a-Al₂O₃ with a crystalline Mo₃Pd metal gate by ML-DFT (r2SCAN) (remark: a learned potential made the glass) => unrelaxed work of separation 2.12 J/m²
RhRu₃La₈ [Cm] by ML-DFT (r2SCAN) => formation energy -0.33 eV per atom
melt-quenched amorphous SiO₂-Y₂O₃-La₂O₃ (molar ratio 65.8:20.1:14.1) by ML-DFT (r2SCAN) (remark: a learned potential made the glass) => formation energy -3.39 eV/atom
NaI (100)/SnF₃ (100) by ML-r2SCAN+rVV10 with HSE06 band edges => valence offset (film less substrate) 1.69 eV
F-terminated diamond (110)–PdSn interface by ML-DFT (r2SCAN) => interface energy -3.80 J/m²
FeZnUSe₄ [Cmcm] by ML-r2SCANh => formation energy -1.02 eV per atom
In0.0625Ga0.9375As0.8125Sb0.1875/Hg0.375Zn0.625Te on InP(001) by ML-HSE06 + SOC (remark: this method failed a lab check) => hole barrier from the first layer into the second -0.15 eV
Ga₂AsSb (001)–WB₂ interface by ML-DFT (r2SCAN) => interface energy 1.73 J/m²
melt-quenched amorphous ZrO₂-TiO₂-P₂O₅-HfO₂ (molar ratio 53.3:25:8.7:13) by ML-DFT (r2SCAN) (remark: a learned potential made the glass) => static dielectric constant 18.7
Ca(111) on PdCoO2(01−11) (delafossite structure) by ML-r2SCAN+rVV10 (remark: this method failed a lab check) => work of separation 3.54 J/m²
Zn₅TaTi₆ (103) surface [Immm] by ML-DFT (r2SCAN) => surface energy 2.06 J/m²
CoNiSe₄ [P2₁/c] by ML-DFT (r2SCAN) => shear modulus 56 GPa